Estimates, from a fitted model

# ML-estimated formation enthalpy [eV/atom]; ML-estimated volume per atom [Å³]
FeAlNi2 -0.34, 11.94
La$_{2}$Pt$_{2}$O$_{7}$ -2.19, 13.21
Ca$_{3}$MoO$_{6}$ -2.94, 12.91
Mg$_{0.92}$Cd$_{0.08}$O -2.95, 9.67
Li$_{2}$Zn$_{11}$ -0.16, 15.09
Tl$_{2}$C$_{2}$H$_{2}$O$_{5}$ -1.11, 13.63
Al$_{2}$Pt$_{3}$ -0.94, 14.49
NdY$_{6}$H$_{3}$O$_{12}$ -3.34, 12.52